At the ML-hybrid DFT (HSE06) level, Te-Ge-Se glass (12 at.% Ge and 9 at.% Se, balance Te) (remark: a learned potential made the glass) shows a predicted E_g (without band tails) of 1.27 eV.
According to ML-hybrid DFT (HSE06), BaZr₂F₁₀ in C2/c, No. 15 has an electronic contribution to the dielectric constant of 2.27.